Machine-learning estimates, not calculations

ML-r²SCAN+rVV10 predicts that PtIn$_2$(111) on a Sc$_5$Ge$_3$(0001) substrate has a separation work of 2.69 J m-2.

ML-r²SCAN+rVV10 gives CuSe$_2$(010) on a Nb$_3$Pt(110) substrate a separation work of 3.88 J m-2.

ML-r²SCAN+rVV10 gives CuGaS$_2$(110) on a MgCl$_2$(0001) substrate a separation work of 0.16 J m-2.

ML-r²SCAN+rVV10 gives Re(0001) on a ZrSe$_2$(0001) substrate (remark: this method failed a lab check: work of separation) a separation work of 1.35 J m-2.

ML-r²SCAN+rVV10 gives Cmc21 K2S3(110) on Pm-3m Na3OCl(110) a separation work of 0.4 J m-2.

ML-r²SCAN+rVV10 gives V$_3$Sb(110) on a Li$_2$ZrF$_6$(10$\bar{1}$0) substrate (remark: this method failed a lab check: work of separation) a separation work of 0.86 J m-2.

ML-r²SCAN+rVV10 predicts that NiMnSb(110) on a LaScO$_3$(001) substrate (remark: this method failed a lab check: work of separation) has a separation work of 1.94 J m-2.

ML-r²SCAN+rVV10 predicts that PtSe$_2$(0001) on a FeNi$_3$(111) substrate has a separation work of 1.84 J m-2.

ML-r²SCAN+rVV10 gives the interface between Ni(111) and Nb$_2$C(0001) (remark: this method has passed no lab check, and failed one on pairs that react) an ideal work of separation (W$_{sep}$) of 5.29 J m-2.

ML-r²SCAN+rVV10 predicts that the interface between V(110) and Al-ended Ta$_2$AlC(0001) (remark: this method has passed no lab check, and failed one on pairs that react) has an ideal work of separation (W$_{sep}$) of 4.03 J m-2.

ML-r²SCAN+rVV10 predicts that R-3m HgIn(10-14) on P63/m Si3N4(10-10) (remark: this method failed a lab check: work of separation) has a separation work of 1.7 J m-2.

ML-r²SCAN+rVV10 predicts that Nb$_5$Se$_4$(100) on a Nb$_3$B$_4$(001) substrate has a separation work of 1.82 J m-2.